Values estimated by a neural network for possibly hypothetical materials (not calculations):

Formula; Space group; Case; Functional; Remark; Result
ZnAl5Si; No. 160; -; ML-r2SCAN meta-GGA; -; bulk modulus B0 87 GPa
Cu37Co35B14P14 glass; -; -; ML-r2SCAN meta-GGA; a learned potential made the glass; mass density ρm 7.8 g/cc
amorphous CaO-MgO-La2O3-TiO2 (molar ratio 65.3:26.3:5.3:3.2); -; -; ML-r2SCAN with HSE06's shift; "a learned potential made the glass; this method failed a lab check"; estimated optical gap E_opt from Tauc extrapolation 4.5 eV
amorphous Ge34Sb14Te52; -; -; ML-r2SCAN+rVV10; a learned potential made the glass; mass density ρm 5.6 g/cc
Se2ZnSnS4; Pmn21; interstitial H, in the growth that favours it most; ML-r2SCAN with HSE06 band edges; further charges may be stable; energy of defect formation with the Fermi level at the gap centre 0.8 eV
Na3Bi2(BO3)3 (010) surface; No. 38; from the bulk band edges; ML-r2SCAN meta-GGA; -; ionization energy 5.3 eV
Ba0.5Ca0.5Zr0.75Ge0.25O3/PbTiO3 on KTaO3(001); -; -; an ML model of a dielectric-dependent hybrid + spin-orbit coupling; this method failed a lab check; band offset VBM(Ba0.5Ca0.5Zr0.75Ge0.25O3) − VBM(PbTiO3) -1.5 eV
Ba2Rh12Ga7; No. 10; -; ML-r2SCAN meta-GGA; -; estimated bandgap 0.0 eV
SrCa2Lu2P4; No. 146; Si(P); an ML model of the study of a defect (r2SCAN, against HSE06's band edges); further charges may be stable; E_form (mid-gap Fermi level, growth conditions favoring the defect) 1.0 eV
K6Li3AlAg3As5; No. 63; -; ML-r2SCAN meta-GGA; -; optical dielectric constant 6.6
Ba4AuIn2; I4/mmm; -; ML-r2SCAN meta-GGA; -; estimated bandgap 0.0 eV
face-centered cubic Al (110) on top of orthorhombic Sr2SnS4 (010); -; -; ML-r2SCAN+rVV10 with HSE06 band edges; this method failed a lab check; n-SBH 1.0 eV